Neither calculated nor measured, every value below is a machine-learned model's estimate of what the named method would find. Some random noise has been added.

Evaluating the neutral-state binding energy for H at an interstitial site and C substituting for O side by side in SnO2 with ML-predicted HSE06 gives about 2.43 eV.
Result for a single Sr atom replacing Ge and one Mn atom in place of a host Ge atom side by side in germanium, ML-predicted HSE06 level, pair binding strength (energy by which the neutral pair lies below its separate neutral constituents): about 1.7 eV.
For an interface between VN and Si(110) containing Zr at an interstitial site (remark: an idealized interface), the ML-predicted r2SCAN interfacial segregation energy is about -2.5 eV.
Our ML-predicted r2SCAN estimate of the relaxed separation work (lower of the values for leaving the impurity on the film or on the substrate) for the interface between Nb(110) and B-type pentoxide-type Nb2O5(111) containing P at an areal density of 11.9 nm^-2 (remark: not checked against measurements) is 0.05 J/m2.
Note on Nb(110)/CaF2(111) (fluorite structure) with 12.6 atoms/nm² of O between film and substrate (remark: not checked against measurements): relaxed interfacial work of separation with ML-predicted r2SCAN is 0.11 J/m2.
Applied to the amorphous SiO1.22N0.52/Si(001) heterointerface hosting the P_Si substitutional defect (remark: an idealized interface; a learned potential made the glass), ML-predicted r2SCAN gives the interface segregation energy as -1.2 eV.
With exchange and correlation described by ML-predicted HSE06, the binding energy (cost of moving the two defects far apart, all species neutral) for the first-neighbour pair formed by Zr at an interstitial site and the Au interstitial in silicon is 1.4 eV.
ML-predicted r2SCAN | Mg at a site normally held by Si in the interfacial region of Sn/Si(001) (remark: an idealized interface) | interfacial segregation energy | -2.66 eV
With ML-predicted r2SCAN, the dopant segregation energy for Cr3Si on Si(001) with an extra O atom between lattice sites at the interface (remark: an idealized interface) is -0.89 eV.
The predicted relaxed work of separation (impurity left on the energetically preferred surface) for the Pb(001)-on-ζ-Fe2N-type Mo2C(101) interface carrying 2.4e14 N atoms per square centimetre (remark: this method has passed no lab check, and failed one on pairs that react), using ML-predicted r2SCAN+rVV10, is about 1.3 J/m².
ML-predicted HSE06 predicts the neutral binding energy (referenced to the two isolated neutral defects, positive if pairing is favoured) for the first-neighbour pair formed by La at a site normally held by Si and Li occupying one Ge site in SiGe to be 2.8 eV.
[ML-predicted HSE06] The defect-pair binding energy (all species neutral, positive for attraction) for a defect pair in silicon with C at an interstitial site next to one vanadium atom in an interstitial position is 1.9 eV.
Using ML-predicted HSE06, we find that the binding energy (neutral pair relative to its separate neutral parts, positive if bound) for O at an interstitial site and interstitial Nb in adjacent positions in the germanium lattice is about 0.8 eV.
According to ML-predicted r2SCAN, the segregation energy per dopant atom for the In_Si substitutional defect at the junction of PtSn2 and Si(001) (remark: an idealized interface) equals about -1.7 eV.
As for La occupying one Ge site as a nearest neighbour of interstitial Zr in SiGe (remark: all defects neutral), the pair binding energy with ML-predicted HSE06 comes out at 2.5 eV.
For Al(111) deposited over Zr at a dose of 9.9e14 cm^-2 on rock salt-type HfC(110) (remark: this method has passed no lab check, and failed one on pairs that react), the ML-predicted r2SCAN+rVV10 work of separation (relaxed separated slabs minus the joined interface, per unit area, with the impurity on its preferred side) is 3.55 J/m².
In the case of W(110) in contact with TiN(110) (rock salt structure) across an interface containing O at an areal density of 5.9 nm^-2 (remark: this method has passed no lab check, and failed one on pairs that react), the impurity-modified work of separation from ML-predicted r2SCAN+rVV10 is 1.8 J/m2.
With the ML-predicted HSE06 functional, the neutral-pair binding energy for SiC (P63mc) with the P_C substitutional defect sitting right next to the Na interstitial works out to 0.96 eV.
